Estimates, from a fitted model

PdNi<sub>2</sub>Ga, ML-estimated elastic stiffness c_11: 204 GPa (RT)
The ML-estimated elastic constant C11 of Ni<sub>2</sub>HfB<sub>2</sub>C is roughly 404 GPa.